Predictions of a model fitted to DFT for possibly hypothetical materials

amorphous TiO2 on InAlAs2
functional: ML-r2SCAN with hybrid band edges
remark: a learned potential made the glass; this method failed a lab check
electron barrier: 0.36 eV

a-Nb$_{0.6}$Sc$_{0.4}$O$_{1.8}$N$_{0.2}$–1L WSe$_{2}$ interface
functional: ML-r2SCAN with hybrid band edges
remark: a learned potential made the glass; this method failed a lab check
electron barrier: 0.00 eV

a-Lu$_{0.8}$Si$_{0.2}$S$_{1.37}$N$_{0.15}$–Ge interface
functional: ML-r2SCAN with hybrid band edges
remark: a learned potential made the glass; this method failed a lab check
electron barrier: 2.05 eV

amorphous Hf0.9P0.1O2.05 on monolayer MoS2
functional: ML-r2SCAN with hybrid band edges
remark: a learned potential made the glass; this method failed a lab check
electron barrier: 2.37 eV

a-Sn$_{0.9}$Hf$_{0.1}$O$_{1.22}$N$_{0.52}$–GaN interface
functional: ML-r2SCAN with hybrid band edges
remark: a learned potential made the glass; this method failed a lab check
electron barrier: -0.66 eV

a-Ti$_{0.6}$Zn$_{0.4}$O$_{1.6}$–Si interface
functional: ML-r2SCAN with hybrid band edges
remark: a learned potential made the glass; this method failed a lab check
electron barrier: 0.40 eV

amorphous Hf0.7Zr0.3O2 on GaN
functional: ML-r2SCAN with hybrid band edges
remark: a learned potential made the glass; this method failed a lab check
electron barrier: 1.67 eV

a-Al$_{0.5}$Er$_{0.5}$O$_{1.09}$N$_{0.27}$–4H-SiC interface
functional: ML-r2SCAN with hybrid band edges
remark: a learned potential made the glass; this method failed a lab check; 4f levels left out
electron barrier: 0.42 eV

a-Hf$_{0.6}$Lu$_{0.4}$Te$_{1.8}$–GaN interface
functional: ML-r2SCAN with hybrid band edges
remark: a learned potential made the glass; this method failed a lab check
electron barrier: 0.99 eV

a-Ca$_{0.8}$Hf$_{0.2}$O$_{1.2}$–GaN interface
functional: ML-r2SCAN with hybrid band edges
remark: a learned potential made the glass; this method failed a lab check
electron barrier: 1.31 eV

a-Al$_{0.6}$Y$_{0.4}$O$_{1.5}$–GaN interface
functional: ML-r2SCAN with hybrid band edges
remark: a learned potential made the glass; this method failed a lab check
electron barrier: 2.01 eV

a-Tm$_{0.7}$Si$_{0.3}$O$_{1.65}$–1L WSe$_{2}$ interface
functional: ML-r2SCAN with hybrid band edges
remark: a learned potential made the glass; this method failed a lab check; 4f levels left out
electron barrier: 2.29 eV

a-Mg$_{2}$Y$_{2}$O$_{5}$–SiGe$_{3}$ interface
functional: ML-r2SCAN with hybrid band edges
remark: a learned potential made the glass; this method failed a lab check
electron barrier: 2.25 eV

a-Al$_{0.9}$Mg$_{0.1}$O$_{1.45}$–4H-SiC interface
functional: ML-r2SCAN with hybrid band edges
remark: a learned potential made the glass; this method failed a lab check
electron barrier: 0.89 eV

a-Nb$_{0.6}$Hf$_{0.4}$O$_{2.3}$–GaN interface
functional: ML-r2SCAN with hybrid band edges
remark: a learned potential made the glass; this method failed a lab check
electron barrier: 0.98 eV

a-Mg$_{0.7}$Sc$_{0.3}$O$_{1.15}$–1L MoS$_{2}$ interface
functional: ML-r2SCAN with hybrid band edges
remark: a learned potential made the glass; this method failed a lab check
electron barrier: 3.14 eV

a-Hf$_{0.9}$Ti$_{0.1}$O$_{2}$–1L WS$_{2}$ interface
functional: ML-r2SCAN with hybrid band edges
remark: a learned potential made the glass; this method failed a lab check
electron barrier: 1.52 eV

amorphous Ti0.8Ta0.2O2.1 on 4H-SiC
functional: ML-r2SCAN with hybrid band edges
remark: a learned potential made the glass; this method failed a lab check
electron barrier: -0.26 eV

a-AlLaO$_{3}$–1L MoTe$_{2}$ interface
functional: ML-r2SCAN with hybrid band edges
remark: a learned potential made the glass; this method failed a lab check
electron barrier: 2.71 eV

amorphous PrScO3 on monolayer WSe2
functional: ML-r2SCAN with hybrid band edges
remark: a learned potential made the glass; this method failed a lab check; 4f levels left out
electron barrier: 2.81 eV

a-Al$_{0.6}$Ta$_{0.4}$O$_{1.9}$–1L MoSe$_{2}$ interface
functional: ML-r2SCAN with hybrid band edges
remark: a learned potential made the glass; this method failed a lab check
electron barrier: 1.28 eV

a-Si$_{0.7}$Sn$_{0.3}$O$_{1.7}$–4H-SiC interface
functional: ML-r2SCAN with hybrid band edges
remark: a learned potential made the glass; this method failed a lab check
electron barrier: 0.51 eV

a-P$_{0.8}$La$_{0.2}$O$_{2.3}$–1L WSe$_{2}$ interface
functional: ML-r2SCAN with hybrid band edges
remark: a learned potential made the glass; this method failed a lab check
electron barrier: 2.54 eV

a-In$_{0.7}$Ga$_{0.3}$O$_{1.5}$–GaN interface
functional: ML-r2SCAN with hybrid band edges
remark: a learned potential made the glass; this method failed a lab check
electron barrier: -1.30 eV